Estimates, from a fitted model

Columns: ML-estimated band gap [eV]; ML-estimated shear modulus μ [GPa]; ML-estimated mean atomic volume [Å³/atom]
La₀.₉₄Ce₀.₀₆H₃ | 1.8 40.2 11.2
Ge₀.₀₁Te₀.₉₉Sr₀.₉₉S₀.₀₁ | 3.5 22.5 37
MgSb3ClO7 | 3.4 40.5 14.4
AlAs₀.₇N₀.₃ | 1.6 53 18.1
Ag₃As₅O₈.₂Se₀.₈ | 2.6 16.5 15.8
Ag₂Ga₂Hg₅Se₉ | 0.62 16.3 26
Cs₃Ge₃NaSe₈ | 2.2 7.8 33
FIO₅Sn₃ | 2.7 34.0 16.6
ordered TiSe₁.₂₅S₀.₇₅ | 0.30 24.3 21
CsHgSbTe3 | 1.0 8.6 38
Ge₀.₉Sn₀.₁S [Pnma] | 1.5 20.9 21
Ba₂Bi₁.₃₇As₀.₆₃Se₅ | 1.0 20.2 31
Al0.1Cd0.83Sb0.17Te0.9 | 1.3 14.3 33
Lu₀.₅₂Er₀.₄₈VO₄ | 3.6 54 13.0
BaAg₁.₉₈Au₀.₀₂GeS₄ [I4̄2m] | 2.0 17.6 23
LiCrSCl2 | 1.7 20.4 18.7
KO₆S₂Sc [Pnma] | 5.7 19.5 15.0
SrZnSnSe₃.₈₈S₀.₁₂ | 2.1 17.6 28
Sn₀.₂₉TePb₀.₇₁ | 0.11 23.5 33
FeNa₃Nb₂O₈ | 2.2 53 12.0
H₄Li₂Mg | 5.0 30.5 9.7
AgRbSe₄Tb₂ | 1.8 23.5 27
BiCoO₅V | 1.8 32.9 13.3
Mg0.6Cd0.4Se | 3.0 15.8 27
DyIn₂.₉₈Ga₀.₀₂S₆ | 1.3 28.8 22
Pb₀.₇₁Sn₀.₂₉Se | 0.08 26.2 28
Tl₄Ge₀.₀₂Cd₀.₉₈I₆ | 2.8 7.8 37
ScO₂ (scandium dioxide) | 5.0 88 10.7
BiErNb₂O₈ [I4₁/amd] | 3.4 53 13.2
Cd₅Sb₄Sr | 0.16 15.4 29
Bi₂CO₇Si [P1̄] | 3.5 38.8 13.3
K3Nb2Se11 | 1.6 9.3 29